Estimates, from a fitted model

For each compound: ML-estimated bandgap [eV]; ML-estimated compression modulus [gigapascals]; ML-estimated room-temperature thermal conductivity [W m⁻¹ K⁻¹]
CsLaCdSe₃, 2.74 22 0.73
LiMg₀.₉₆Cd₀.₀₄Sb, 1.20 37 4.75
Y₀.₈Sc₁.₂Te₃, 0.50 44 1.20
RbNb2PS9.98Se0.02 (Pc), 1.83 20 1.11
SrBaNiWO₆, 3.13 140 2.58
YHS, 2.66 90 5.4
Y(AgSe)₃, 1.11 55 0.486
GaPSe4, 2.36 25 2.03
Cd4Ge0.92Si0.08S6Co0.005, 2.54 46 1.54
Zn0.88Mn0.12S, 3.45 75 4.96
Y3BTeO9, 4.32 150 2.17
Tl₀.₄InGaAg₁.₆Se₄, 1.48 42 0.432
K₂TeSe₀.₁₅S₂.₈₅, 2.22 15 0.71
SrTi₃SiO₉, 3.36 130 1.83
KIn₃Sb₂S₁₀, 2.05 27 0.90
Cs2.95K0.05Sb, 1.40 12 0.417